Values estimated by a neural network for possibly hypothetical materials (not calculations):

compound & space group & case & theory & remark & result \\
\hline
bilayer SnCl2 & - & - & ML-r2SCAN+rVV10 & this method failed a lab check & work of separation W$_{sep}$ 0.247 J m-2 \\
single-layer PdS$_2$ contacted by PdBi$_2$ & - & - & ML-r2SCAN+rVV10 & - & unrelaxed W$_{sep}$ 0.39 J m-2 \\
Ir & Fm-3m & dilute Mo solute & ML-DFT-r2SCAN & - & ΔH$_{sol}$ (elemental solute reference) -1.18 eV \\
SrF$_2$ (111) on a Ba$_2$ZnN$_2$ (101) substrate & - & - & ML-r2SCAN+rVV10 & this method failed a lab check & W$_{sep}$ 0.37 J m-2 \\
R3m InSe(0001) on I-42d CuInSe2(110) & - & - & ML-r2SCAN+rVV10 with HSE06 band edges & - & valence band offset E$_v$(film) − E$_v$(substrate) -0.21 eV \\
Cs$_2$W$_2$O$_7$ (cesium ditungstate) & #14 & (10-1) facet, from the bulk band edges & ML-DFT-HSE06 & - & ionization energy 6.28 eV \\
C$_2$H$_2$O$_4$Zr & #19 & - & ML-DFT-HSE06 & - & optical dielectric constant 2.90 \\
Fe$_2$GaGePtSi & #25 & - & ML-DFT-r2SCAN & - & ΔE$_f$ -0.21 eV atom⁻¹ \\
Ba2Sr3Te3As7Rh2 & R3m & - & ML-DFT-r2SCAN & - & electrical resistivity at 300 K 113 μΩ-cm \\
O$_4$Rh$_2$Sr & #13 & - & ML-DFT-r2SCAN & - & hole effective mass m$_h$* 4.7 mₑ \\
CdNTi$_2$ & #166 & - & ML-DFT-r2SCAN & - & shear elastic modulus 85 GPa \\
Yb (111)/SrN$_2$O$_6$ (100) interface & - & - & ML-r2SCAN+rVV10 with HSE06 band edges & this method failed a lab check & Schottky barrier to the conduction band 0.80 eV \\